- Cu2NdO2Te2Y [P4mm]: ML-r2SCAN shifted to the HSE06 gap direct absorption onset at α = 10 μm⁻¹ 3.01 eV